Surrogate-model predictions

Task: estimate the ML-r²SCAN+rVV10 result for cubic GeTe (111) with an InSe (0001) [P6_3/mmc] overlayer.
Answer: interfacial work of separation 0.38 J/m2

Task: estimate the ML-r²SCAN+rVV10 result for Cr2AlC (10-10) with a Ti3AlN (110) overlayer.
Answer: interfacial work of separation 3.48 J/m2

Task: estimate the ML-r²SCAN+rVV10 result for Cmcm NiB(010) on F-43m GaSb(100) (remark: this method failed a lab check: work of separation).
Answer: interfacial work of separation 1.38 J/m2

Task: estimate the ML-r²SCAN+rVV10 result for KMgF3 (100) with a PdGe (101) overlayer (remark: this method failed a lab check: work of separation).
Answer: interfacial work of separation 0.46 J/m2

Q: What does ML-r²SCAN+rVV10 give for the Ti (0001)/litharge-structured PbO (001) interface (remark: this method failed a lab check: a work of adhesion's change between two substrates)?
A: The interfacial work of separation is 0.89 J/m2.

Task: estimate the ML-r²SCAN+rVV10 result for R-3m PtCoO2(0001) on Im-3m Na(100).
Answer: interfacial work of separation 3.57 J/m2

Task: estimate the ML-r²SCAN+rVV10 result for P63/mmc Be(10-10) on Fm-3m NaI(100) (remark: this method failed a lab check: work of separation).
Answer: interfacial work of separation 0.37 J/m2

Task: estimate the ML-r²SCAN+rVV10 result for La2SiO5 (100) with a BaO2H2 (001) overlayer.
Answer: interfacial work of separation 1.48 J/m2

Task: estimate the ML-r²SCAN+rVV10 result for P-3m1 SnS2(0001) on R-3c Ga2O3(0001).
Answer: interfacial work of separation 0.34 J/m2

Q: What does ML-r²SCAN+rVV10 give for ZrPtGe (001) with a CuAu (110) overlayer?
A: The interfacial work of separation is 3.13 J/m2.

Q: What does ML-r²SCAN+rVV10 give for hexagonal BN (0001) with a CuBS2 (103) overlayer?
A: The interfacial work of separation is 0.31 J/m2.

Task: estimate the ML-r²SCAN+rVV10 result for SrAs (10-10) with a Hf2Si (101) overlayer (remark: this method failed a lab check: work of separation).
Answer: interfacial work of separation 2.05 J/m2

Task: estimate the ML-r²SCAN+rVV10 result for the Al (111)/TaN (10−11) (ε-TaN type) interface (remark: this method has passed no lab check, and failed one on pairs that react).
Answer: interfacial work of separation 2.51 J/m2

Task: estimate the ML-r²SCAN+rVV10 result for Ta2AlC (0001) with a CoSi2 (110) overlayer.
Answer: interfacial work of separation 4.93 J/m2

Q: What does ML-r²SCAN+rVV10 give for Be (0001) with an Ir3Si (110) overlayer?
A: The interfacial work of separation is 5.4 J/m2.

Q: What does ML-r²SCAN+rVV10 give for ZnAl2Se4 (100) with a CdP2 (110) overlayer?
A: The interfacial work of separation is 0.24 J/m2.

Q: What does ML-r²SCAN+rVV10 give for LaYO3 (100) with a PdAs2 (110) overlayer (remark: this method failed a lab check: work of separation)?
A: The interfacial work of separation is 1.11 J/m2.

Task: estimate the ML-r²SCAN+rVV10 result for hexagonal CdSe (10-10) with a Cs2ZrCl6 (111) overlayer.
Answer: interfacial work of separation 0.22 J/m2

Task: estimate the ML-r²SCAN+rVV10 result for Ru2Si (010) with a TaS2 (0001) overlayer.
Answer: interfacial work of separation 1.72 J/m2

Task: estimate the ML-r²SCAN+rVV10 result for R-3m Bi4Se3(0001) on Pm-3m RuAl(111).
Answer: interfacial work of separation 2.64 J/m2

Q: What does ML-r²SCAN+rVV10 give for Cmcm TiSi2(010) on P4/nmm CuMnAs(100)?
A: The interfacial work of separation is 2.55 J/m2.

Q: What does ML-r²SCAN+rVV10 give for CaF2 (111) with a BiI3 (0001) overlayer?
A: The interfacial work of separation is 0.2 J/m2.

Task: estimate the ML-r²SCAN+rVV10 result for Co(0001) on MoN-ended MoN(11−20) (δ-MoN structure) (remark: this method has passed no lab check, and failed one on pairs that react).
Answer: interfacial work of separation 3.54 J/m2

Q: What does ML-r²SCAN+rVV10 give for SmSI (0001) with a Mo3Ge (111) overlayer (remark: this method failed a lab check: work of separation)?
A: The interfacial work of separation is 0.82 J/m2.